CdIn2Sn (#123) by ML-r²SCAN+rVV10 -> formation energy from the elements 0.1 eV atom⁻¹
ScSn (Fm-3m) by ML-PBEsol -> estimated band gap Eg 0.0 eV
alpha-W, single ruthenium impurity atom by ML-r2SCAN -> dissolution energy from the elemental solute 0.9 eV
BaAl2Zr2O8 (#15) by ML-G0W0 with spin-orbit coupling -> estimated band gap Eg 7.2 eV